Machine-learning estimates, not calculations

Q: What does ML-estimated HSE06 give for the Nb_In-Li_i pair in zinc-blende InP?
A: The pair binding energy at total charge +2 is -0.25 eV.

Task: estimate the ML-HSE06 result for one Te atom in place of a host Ge atom next to the Ni interstitial in diamond-cubic Ge (space group Fd-3m).
Answer: binding energy of the pair in charge state +2 -0.08 eV

Task: estimate the surrogate r2SCAN result for diffusing Hf interstitials in charge state 0 in BAs (zinc-blende).
Answer: long-range migration barrier 2.63 eV

Task: estimate the estimated HSE06 result for the first-neighbour pair formed by substitutional Al on the Si site and the Al_Si substitutional defect in beta-Si3N4 (space group P63/m).
Answer: binding energy (positive if they attract) (Fermi level at the conduction band's bottom) -0.75 eV

Q: What does ML-HSE06 give for one Y atom in place of a host Ga atom with one As atom in place of a host Ga atom as its nearest neighbour in wurtzite GaN (remark: shallow levels aren't counted)?
A: The +2/0 level relative to the VBM is 2.44 eV.

Task: estimate the ML-estimated HSE06 result for F in place of one O atom next to a Co atom at an interstitial site in baddeleyite-type HfO2.
Answer: charge-conserving binding energy for F_O(+1) + Co_i(+2) → F_O–Co_i(+3) -0.45 eV

Task: estimate the ML-predicted HSE06 result for the Ge_La-N_O complex in A-type La2O3.
Answer: binding energy (positive if they attract) (Ge_La(-3) + N_O(-1) → Ge_La–N_O(-4)) 0 eV

Task: estimate the ML-HSE06 result for N on the O sublattice directly beside Y at a site normally held by Ga in monoclinic Ga2O3 (remark: shallow levels aren't counted).
Answer: +4/+2 thermodynamic level (from VBM) 0.78 eV

Task: estimate the ML-predicted HSE06 result for Ca on La's site next to Hf on La's site in rhombohedral perovskite LaAlO3 (remark: shallow levels aren't counted).
Answer: location of ε(0/-1) above the valence band edge 5 eV

Task: estimate the surrogate HSE06 result for one Mn atom in an interstitial position as a nearest neighbour of Ga on the C sublattice in 4H-SiC (space group P63mc) (remark: shallow levels aren't counted).
Answer: E_C − ε(0/-1) 0.33 eV

Q: What does ML-estimated r2SCAN give for interstitial sulfur diffusion in ZnTe (space group F-43m) (zinc-blende, charge +2)?
A: The migration enthalpy is 0.65 eV.

Task: estimate the ML-HSE06 result for Lu on the Y sublattice and the V_O defect side by side in bixbyite Y2O3 (remark: shallow levels aren't counted).
Answer: thermodynamic charge transition level (+1/0) from the valence band 4.2 eV

Q: What does ML-estimated HSE06 give for a Ca atom occupying a Ge site paired with a F interstitial in rutile GeO2?
A: The binding energy (positive if they attract) (Ca_Ge(0) + F_i(+1) → Ca_Ge–F_i(+1)) is 1.53 eV.

Task: estimate the ML-estimated HSE06 result for Zr_int, q = +4 in ZnS (zinc-blende).
Answer: migration energy 1.95 eV

Task: estimate the estimated HSE06 result for the Fe_i defect directly beside substitutional Zr on the Sn site in rutile SnO2 (space group P42/mnm) (remark: shallow levels aren't counted).
Answer: +3/+2 level, VBM-referenced 0.81 eV

Task: estimate the ML-estimated HSE06 result for an interstitial Mn atom adjacent to As at a site normally held by O in monoclinic ZrO2 (remark: shallow levels aren't counted).
Answer: transition level above valence band (+4/+3) 1.8 eV

Task: estimate the ML-estimated HSE06 result for the -1 state of Cl on the F site paired with a F vacancy in CaF2 (fluorite-type).
Answer: long-range migration barrier 3.03 eV

Task: estimate the surrogate DFT-HSE06 result for the complex formed by a vanadium interstitial and substitutional C on the O site in θ-Al$_2$O$_3$ (remark: shallow levels aren't counted).
Answer: (6+/5+) thermodynamic transition level above the valence band edge 0.51 eV

Task: estimate the surrogate HSE06 result for interstitial Li paired with Sn substituting for C at nearest-neighbour distance in C (space group Fd-3m).
Answer: binding energy (positive if they attract) (Sn_C(0) + Li_i(-1) → Sn_C–Li_i(-1)) 2.39 eV

Task: estimate the ML-predicted r2SCAN result for Ti migration by the interstitial mechanism in CdTe (space group F-43m) (zinc-blende, charge +2).
Answer: migration barrier 0.98 eV

Task: estimate the ML-predicted HSE06 result for the B_N substitutional defect as a nearest neighbour of a single Br atom replacing N in h-BN (remark: shallow levels aren't counted).
Answer: (0/-1) level measured from the valence band maximum 4.8 eV

Task: estimate the ML-estimated HSE06 result for the Be_Zr-Ga_O complex in Hf0.5Zr0.5O2 in hafnia's polar orthorhombic form, with Hf and Zr in alternate (001) planes (remark: shallow levels aren't counted).
Answer: transition level above valence band (-2/-3) 3.85 eV

Q: What does ML-estimated r2SCAN give for As_Pt with a neighbouring V_Pt in Pt (space group Fm-3m) (fcc)?
A: The long-range migration barrier is 1.04 eV.

Q: What does estimated HSE06 give for Mg on the Ga sublattice and Ba at a site normally held by Ga on neighbouring sites in cubic GaP (remark: shallow levels aren't counted)?
A: The charge transition level (-1/-2) below the conduction band minimum is 1.28 eV.

Task: estimate the ML-estimated HSE06 result for the nearest-neighbour pair of one Te atom in place of a host S atom and the C interstitial in bulk 2H-MoS2.
Answer: binding energy of the pair in charge state +2 0.18 eV

Q: What does estimated r2SCAN give for interstitially diffusing Au, q = 0 in SiO2 (space group P3221) (α-quartz)?
A: The migration barrier is 0.32 eV.

Task: estimate the ML-HSE06 result for the Zn_Cu-Cr_i pair in cuprite Cu2O (remark: shallow levels aren't counted).
Answer: E(+2/+1) − E_VBM 0.65 eV

Q: What does ML-predicted HSE06 give for Mn on Ga's site next to P on Ga's site in CuAu-I ordered InGaAs2 (an ordered alloy)?
A: The binding energy of the complex formed via Mn_Ga(-1) + P_Ga(+2) → Mn_Ga–P_Ga(+1) is 0.59 eV.

Q: What does ML-r2SCAN give for Hf_Ga + V_Ga complex in the +1 charge state in zinc-blende GaSb?
A: The rate-limiting migration barrier is 1.89 eV.

Task: estimate the ML-estimated HSE06 result for a F_As substitution next to Si substituting for Ga in zinc-blende GaAs (space group F-43m) (remark: shallow levels aren't counted).
Answer: thermodynamic charge transition level (+3/+1) from the valence band 0.33 eV

Task: estimate the ML-predicted HSE06 result for the first-neighbour pair formed by one Y atom in place of a host Si atom and Fe occupying one Si site in orthorhombic Si2N2O.
Answer: binding energy for all-neutral constituents 0.76 eV

Task: estimate the surrogate HSE06 result for the 1NN complex of La on the Si sublattice with B occupying one Hf site in hafnon, HfSiO4.
Answer: binding energy associated with B_Hf(-2) + La_Si(-1) → B_Hf–La_Si(-3) 0.57 eV